Machine-learning estimates, not calculations

P63/mcm Ti5Si3(0001) on Fm-3m Cs2PbCl6(111)
functional: ML-predicted r²SCAN+rVV10
remark: this method failed a lab check: work of separation
work of separation: 2.4 J/m²